Estimated by a model fitted to DFT

We ran ML-r2SCAN+rVV10 on cubic Mo3Ge(100) grown on hexagonal C(0001) and found that its work of separation is 1 J/m². We ran ML-r2SCAN+rVV10 on the Sr(001)/rutile-structured IrO2(101) interface (remark: this method has passed no lab check, and failed one on pairs that react) and found that its work of separation is 2.9 J/m². We ran ML-r2SCAN+rVV10 on monoclinic Ta6S(10-1) grown on B2 TbMg(110) and found that its work of separation is 2.6 J/m². When orthorhombic Pd7Se4(100) grown on hexagonal Sr(0001) is calculated with ML-r2SCAN+rVV10, the work of separation is 2.6 J/m². We ran ML-r2SCAN+rVV10 on Im-3m Na(110) on Pnnm InS(101) (remark: this method failed a lab check: work of separation) and found that its work of separation is 1 J/m². We ran ML-r2SCAN+rVV10 on hexagonal Mo2GaC(0001) grown on orthorhombic GeF2(101) (remark: this method failed a lab check: work of separation) and found that its work of separation is 1.7 J/m². We ran ML-r2SCAN+rVV10 on hexagonal NbB2(0001) grown on rhombohedral Zr3O(11-23) and found that its work of separation is 5.5 J/m². We ran ML-r2SCAN+rVV10 on orthorhombic ZrSi(010) grown on tetragonal HfH2(112) and found that its work of separation is 2.3 J/m². We ran ML-r2SCAN+rVV10 on hexagonal Ta2AlC(0001) grown on orthorhombic Gd3GaO6(110) (remark: this method failed a lab check: work of separation) and found that its work of separation is 2 J/m². When rhombohedral Ni3S2(01-12) grown on α-Ga(001) is calculated with ML-r2SCAN+rVV10, the work of separation is 2.5 J/m². We ran ML-r2SCAN+rVV10 on orthorhombic PtGe2(010) grown on tetragonal CoPt(101) and found that its work of separation is 2.7 J/m². When cubic NaCl(100) grown on orthorhombic RuAs2(101) is calculated with ML-r2SCAN+rVV10, the work of separation is 0.4 J/m².